Estimated by a model fitted to DFT

estimated r2SCAN+rVV10 predicts that a lanthanum antimonide (100)/calcium telluride (100) junction (remark: this method failed a lab check: work of separation) has an interfacial work of separation of 1.01 J m⁻².